compound & symmetry & case & method & valence band maximum below the vacuum level [eV] \\
\hline
(110)-oriented C₄CuGaN₄ surface & P4̄3m, cubic & from the bulk band edges & ML-r²SCAN & 7.10 \\
(11̄0)-oriented AgP₁₅ surface & P1̄, triclinic & from the bulk band edges & ML-r2SCAN+rVV10 & 5.19 \\
MgCN2 & I-42d & (310) surface, from the bulk band edges & ML-HSE & 6.80 \\
(111)-oriented CdP₂Se₆Y₂ surface & Fd3̄m, cubic & from the bulk band edges & ML-r2SCAN+rVV10 & 5.28 \\
(010)-oriented Cs₂F₆Pt surface & P2₁/c, monoclinic & from the bulk band edges & ML-r2SCAN+rVV10 & 7.00 \\
(011̄2)-oriented AlO₄Ta surface & P3₁21, trigonal & from the bulk band edges & ML-HSE & 8.93 \\
(011)-oriented CuNa₂O₂ surface & Immm, orthorhombic & from the bulk band edges & ML-r²SCAN & 2.38 \\
(010)-oriented O₉Se₂V₂ surface & Fdd2, orthorhombic & from the bulk band edges & ML-r²SCAN & 8.79 \\
(0001)-oriented AsO₆SrTa surface & P312, trigonal & from the bulk band edges & ML-HSE & 5.64 \\
(101̄0)-oriented MgO₃Ta surface & P3̄c1, trigonal & from the bulk band edges & ML-r²SCAN & 3.32 \\
NaLiZnTe2 & P3m1 & (11-20) surface, from the bulk band edges & ML-r²SCAN & 4.82 \\
(001)-oriented LuO₄W surface & P2/c, monoclinic & from the bulk band edges & ML-r2SCAN+U & 5.18 \\